Approximate values from a learned model for possibly hypothetical materials

When Re3Bi/amorphous HfO2, interfacial oxygen 7 nm⁻² is calculated with ML-r2SCAN (remark: a learned potential made the glass), the unrelaxed work of separation is 1.78 J/m².